Surrogate-model predictions

At the ML-r2SCAN+rVV10 level, P6$_{3}$/mmc Dy(10$\bar{1}$0) on top of Pnma Ni$_{2}$Si(101) shows a work of separation of 3.63 J/m².

According to ML-r2SCAN+rVV10, P6$_{3}$/mmc Co(0001) on top of Fm$\bar{3}$m HoS(100) has a work of separation of 1.99 J/m².

According to ML-r2SCAN+rVV10, Pm$\bar{3}$m HoRh(110) on top of P6$_{3}$/mcm Zr$_{5}$Al$_{3}$C(10$\bar{1}$0) has a work of separation of 3.08 J/m².

According to ML-r2SCAN+rVV10, the Pb(111)–K2NiF4-structured Sr$_{2}$TiO$_{4}$(001) interface (remark: this method failed a lab check: a work of adhesion's change between two substrates) has a work of separation of 0.54 J/m².

According to ML-r2SCAN+rVV10, Cmcm TlI(001) on P2/c ZnWO4(110) has a work of separation of 0.51 J/m².

According to ML-r2SCAN+rVV10, Pm$\bar{3}$m LuPd(100) on top of Cmce KO(111) (remark: this method failed a lab check: work of separation) has a work of separation of 0.51 J/m².

At the ML-r2SCAN+rVV10 level, P63mc ZnS(10-10) on P42/nmc HfO2(001) shows a work of separation of 0.57 J/m².

According to ML-r2SCAN+rVV10, Fddd TiSi2(111) on Fm-3m Ni(100) has a work of separation of 4.49 J/m².

According to ML-r2SCAN+rVV10, P2$_{1}$3 RhSi(100) on top of Fm$\bar{3}$m Ni(110) has a work of separation of 4.2 J/m².

At the ML-r2SCAN+rVV10 level, Pm-3m TiTc(100) on Pbam Ti9Se2(010) shows a work of separation of 4.13 J/m².

At the ML-r2SCAN+rVV10 level, F$\bar{4}$3m CdS(100) on top of I$\bar{4}$ ZnGa$_{2}$Te$_{4}$(100) shows a work of separation of 1.46 J/m².

According to ML-r2SCAN+rVV10, Pm$\bar{3}$m HoRh(111) on top of R$\bar{3}$m GaGeTe(0001) (remark: this method failed a lab check: work of separation) has a work of separation of 1.44 J/m².